These calculated values have been blurred a little, so none is exact

At the approximate r2SCAN level, the +1 state of diffusing Na interstitials in SiC (3C) shows a hopping barrier for long-range diffusion (in all three dimensions) of 1.58 eV.

According to approximate r2SCAN, mobile interstitial Ag [+1] in HfZrO4 [Pc] (ordered ferroelectric) has an activation energy for migration (along [1 0 0]) of 1.41 eV.

According to approximate r2SCAN, vacancy-mediated magnesium diffusion in ZnSe [F-43m] (zinc-blende, on Zn's site, paired with a vacancy of Zn, charge -2) has a migration enthalpy (in all three dimensions) of 1.44 eV.

At the approximate HSE06 level, migration of interstitial Ta in GaP [F-43m] (zinc-blende, charge +2, unpaired electrons: 3) (remark: If the spin changes on the way, to 1 unpaired electrons, the barrier in r2SCAN could be as low as 1.89 eV; If the spin changes on the way, to 1 unpaired electrons, the barrier in HSE06 could be as low as 2.06 eV) shows a migration barrier (in all three dimensions) of 2.18 eV.

At the approximate HSE06 level, interstitial Br [-1] in rutile GeO2 shows a migration barrier (in all three dimensions) of 0.8 eV.

At the approximate r2SCAN level, the -2 state of Ge on the In site paired with a In vacancy in In2O3 (bixbyite) shows a migration barrier (in all three dimensions) of 2.97 eV.

At the approximate r2SCAN level, Sn atom at an interstitial site [+4] in monoclinic HfO2 shows an energy barrier for diffusion (excluding formation) (within the (-1 0 2) plane) of 2.67 eV.

At the approximate r2SCAN level, the interstitial Fe atom with charge +1 in MoS2 (bulk 2H, unpaired electrons: 3) shows a migration barrier (within the (0 0 1) plane) of 0.43 eV.

According to approximate r2SCAN, migration of interstitial tungsten in LiTaO3 [R3c] (rhombohedral, charge +6) (remark: In r2SCAN a form with the displaced host atom further from the guest, or the host further rearranged, lies up to 0.2 eV below the lowest compact form; In r2SCAN the search met a form with two or more host atoms on other elements' sites, 3.4 eV under the path's top; The lowest form's or the saddle's largest moves, in the smaller cell and then in HSE06, add up to over 0.8 Å, so HSE06's value is less sure) has a migration barrier (in all three dimensions) of 4.84 eV.

At the approximate HSE06 level, migration of interstitial B in Si2N2O [Cmc21] (orthorhombic, charge -1) shows an energy barrier for diffusion (excluding formation) (within the (0 0 1) plane) of 3.32 eV.

At the approximate r2SCAN level, chromium migration by the vacancy mechanism in W [Im-3m] (bcc, on W's site, paired with a vacancy of W) (remark: The final single points moved r2SCAN's barrier by +0.25 eV, so it depends on the k-points, or on which electronic state a run finds) shows a migration barrier (in all three dimensions) of 1.96 eV.

At the approximate r2SCAN level, Sb on interstitial sites carrying total charge +3 in wurtzite ZnO (remark: In r2SCAN a form with the displaced host atom further from the guest, or the host further rearranged, lies up to 0.3 eV below the lowest compact form) shows a migration barrier (within the (0 0 1) plane) of 1.41 eV.

At the approximate r2SCAN level, Mn migration by the interstitial mechanism in GaSb [F-43m] (zinc-blende, charge +2, unpaired electrons: 5) shows a migration enthalpy (in all three dimensions) of 0.35 eV.

At the approximate r2SCAN level, substitutional Mo on the Co sublattice diffusing with a Co vacancy in fluorite-type CoSi2 shows a migration enthalpy (in all three dimensions) of 2.48 eV.

At the approximate r2SCAN level, Ga_Ti with a neighbouring V_Ti in rock-salt TiN (remark: The lowest form has the vacancy as far from the guest as the definition allows, so they may repel, and be kept together only by the definition) shows a migration barrier (in all three dimensions) of 3.77 eV.

According to approximate r2SCAN, Ta_Cu with a neighbouring V_Cu in Cu (fcc) has a long-range migration barrier (in all three dimensions) of 0.67 eV.